# Machine-learning estimates for possibly hypothetical materials

| Compound | Functional | Remark | Result |
|---|---|---|---|
| TaN contact to AlGaN₂ (101̄0) | ML-r2SCAN | - | interfacial energy γ -0.97 J/m² |
| amorphous Sb17Ge19Se64 | ML-r²SCAN with HSE06's shift | a learned potential made the glass; this method failed a lab check | estimated optical band gap (Tauc) 1.65 eV |